Within ML-r2SCAN+rVV10, La2AsTe (space group R-3m) is found to have a bulk modulus of 66 GPa.

CaMnTiSb2(PO4)6 (space group R3) was studied in ML-r2SCAN+U, where its bulk modulus equals 77 GPa.

Within ML-HSE06, a sulfur vacancy in Y2Cu6Si3S3O27 (space group P-1) (remark: further charges may be stable) is found to have a transition level above valence band (+1/0) of 0.97 eV.

amorphous zinc indium germanium oxide (In/(Zn+In+Ge) = 0.37, Ge/(Zn+In+Ge) = 0.07) was studied in ML-r²SCAN (remark: a learned potential made the glass), where its static dielectric constant equals 13.9.

Within ML-r²SCAN, Sc3Ag4 (space group I4/mmm) is found to have a formation energy of -0.22 eV per atom.

DyHf2Ti8Al2Hg3 (space group P4/mmm) was studied in ML-r²SCAN, where its shear modulus equals 53 GPa.

The (201) surface plane of Sc32TeSe7S40 (space group Cm) (from the bulk band edges) was studied in ML-HSE06, where its ionization energy equals 6.15 eV.

Within ML-r²SCAN, Hf5Si3 in contact with Si(001), with Sr segregation is found to have an interface energy of 0.85 J/m².

Within ML-HSE06, Sr7Be2Cr21Si11C5 (space group Fmm2) is found to have an estimated band gap of 0.00 eV.

Gd in contact with InGaAs2(001) was studied in ML-r²SCAN, where its interface energy equals -3.67 J/m².

tetragonal BaTiO3(100) covered by hexagonal La(0001) was studied in ML-r2SCAN+rVV10 (remark: this method failed a lab check), where its work of separation equals 2.64 J/m².

Within ML-HSE06, La12Ni6Ge (space group Im-3) is found to have an estimated band gap of 0.00 eV.

Within ML-r²SCAN, BaTiGeSi2O9 (space group Ama2) is found to have an electronic permittivity by r2SCAN of 3.27.

Within ML-r2SCAN with HSE06's shift, amorphous Se-Te-Ge (32 at.% Te and 24 at.% Ge, balance Se) (remark: a learned potential made the glass; this method failed a lab check) is found to have an estimated Tauc gap of 1.05 eV.

Within ML-PBEsol, RuAu4 (space group I4/m) is found to have a phonon-limited resistivity at 300 K of 22.7 μΩ cm.

Pr2Se3O12 (space group Pnma) was studied in ML-r²SCAN, where its bulk modulus equals 43.9 GPa.

Within ML-HSE06, ZrNb2Se6 (space group C2/m) is found to have an estimated band gap of 0.00 eV.

Within ML-r2SCAN+rVV10, ZrTiCu2Bi2O8 (space group Pca2_1) is found to have a bulk modulus of 98 GPa.

Within ML-r2SCAN+rVV10, SrCaSn(001) covered by SiO2(101) (P4_12_12), coincidence cell 2 (remark: this method failed a lab check) is found to have a work of separation of 2.32 J/m².

Within ML-r2SCAN+rVV10, Fm-3m ScN(100) on Pna21 CdP2(100) (remark: this method failed a lab check) is found to have a work of separation of 0.71 J/m².

YMg(CO3)2 (space group R-3) was studied in ML-r²SCAN, where its formation energy equals -2.39 eV per atom.

Al2O3 with a crystalline Hf3Cu metal gate, interfacial oxygen 4.5 nm⁻² was studied in ML-r²SCAN (remark: a learned potential made the glass), where its unrelaxed work of separation equals 3.14 J/m².

the NaO(0001)/Rb2PtS2(001) heterojunction was studied in ML-r2SCAN+rVV10 with HSE06 band edges, where its valence offset (film less substrate) equals -1.01 eV.

Within ML-r2SCAN with HSE06's shift, amorphous sodium silicon boron oxide (Si/(Na+Si+B) = 0.29, B/(Na+Si+B) = 0.17) (remark: a learned potential made the glass; this method failed a lab check) is found to have an estimated Tauc gap of 5.34 eV.